Surrogate-model predictions

Within surrogate HSE06, Nb on Hf's site next to P on O's site in ferroelectric orthorhombic HfO2 is found to have an association energy for Nb_Hf(+1) + P_O(+7) → Nb_Hf–P_O(+8) of -0.74 eV.

Cu on Ga's site next to P on N's site in wurtzite GaN in P63mc was studied in ML-HSE06 (remark: shallow levels aren't counted), where its +3/+2 level relative to the VBM equals 0.41 eV.

Within surrogate HSE06, As on W's site next to Mg on W's site in 2H-WSe2 is found to have a binding energy at E_F = mid-gap of 0.22 eV.

One Sc atom in place of a host Be atom adjacent to substitutional C on the O site in wurtzite BeO in P63mc was studied in surrogate HSE06 (remark: shallow levels aren't counted), where its energy of the +3/+2 transition below the conduction band bottom equals 7.74 eV.

Within ML-HSE06, Ca occupying one Zr site adjacent to one Lu atom in place of a host Zr atom in monoclinic ZrO2 in P21/c is found to have a fixed-charge binding energy for Ca_Zr(0) + Lu_Zr(0) → Ca_Zr–Lu_Zr(0) of 0.79 eV.

Within ML-HSE06, a nearest-neighbor pair of interstitial oxygen and a Na_i interstitial in zinc-blende CdTe is found to have a binding energy when E_F lies at mid-gap of 0.25 eV.

A Sc_In substitution paired with an O interstitial in bixbyite In2O3 was studied in ML-predicted HSE06 (remark: shallow levels aren't counted), where its transition level below conduction band (0/-2) equals 0.01 eV.

Within surrogate r2SCAN, La substituting B and migrating via a B vacancy carrying total charge -1 in BAs (zinc-blende) is found to have a migration barrier of 3.83 eV.